V₄GaPO₁₀ (P2₁/m, no. 11) was studied in ML-r2SCAN+U, where its predicted bandgap energy equals 0.8 eV.
Within ML-DFT-PBEsol, Y2Zn3Ga5 (P-4m2) is found to have a predicted bandgap energy of 0.0 eV.
GdPdSi₃ (Pc, no. 7) was studied in ML-r2SCAN+rVV10, where its predicted bandgap energy equals 0.0 eV.
Within ML-DFT-r2SCAN, BaSnRuO5 (R3m) is found to have a predicted bandgap energy of 0.2 eV.